Estimates from a network trained on simulations for possibly hypothetical materials:

[ML-r2SCAN meta-GGA] orthorhombic ordered Ba0.75Ca0.25Ag3 (space group Pmmm): states at the Fermi level = 0.387 per eV per atom
[ML-r2SCAN meta-GGA] BaYNi10 (space group Pmmm): states at the Fermi level = 0.78 per eV per atom
[ML-r2SCAN meta-GGA] tetragonal In4AlPd3La2 (space group P-4m2): states at the Fermi level = 0.603 per eV per atom
[ML-r2SCAN meta-GGA] tetragonal Y4Te3In (space group P4/mmm): states at the Fermi level = 0.366 per eV per atom
[ML-r2SCAN meta-GGA] tetragonal ordered CaPt2Ga1.5Al0.5 (space group P-4m2): states at the Fermi level = 0.391 per eV per atom
[ML-r2SCAN meta-GGA] Sr2Ag2Al (space group C2/c): states at the Fermi level = 0.627 per eV per atom
[ML-r²SCAN+rVV10] rhombohedral Nd3La4SrSe8 (space group R-3m): states at the Fermi level = 0.541 per eV per atom
[ML-r2SCAN meta-GGA] orthorhombic Co3V2Si2 (space group Cmmm): states at the Fermi level = 0.558 per eV per atom
[ML-r2SCAN meta-GGA] orthorhombic Zn6V6Sc (space group Imm2): states at the Fermi level = 0.607 per eV per atom
[ML-r2SCAN meta-GGA] monoclinic Ga2ScRhLa (space group P2/m): states at the Fermi level = 0.568 per eV per atom
[ML-r²SCAN+rVV10] tetragonal Ca3Cu4As8Au3 (space group I4mm): states at the Fermi level = 0.262 per eV per atom
[ML-r2SCAN meta-GGA] tetragonal Pd2AgF11 (space group I4/mcm): states at the Fermi level = 0.633 per eV per atom
[ML-r2SCAN meta-GGA] Mg2Pd5In (space group Pbam): states at the Fermi level = 0.230 per eV per atom
[ML-r2SCAN meta-GGA] orthorhombic CuScB (space group Cmcm): states at the Fermi level = 0.338 per eV per atom
[ML-r2SCAN meta-GGA] PdCu2Zn (space group I-4m2): states at the Fermi level = 0.260 per eV per atom
[ML-r2SCAN meta-GGA] tetragonal GaAl4Pd3Ca2 (space group P-4m2): states at the Fermi level = 0.485 per eV per atom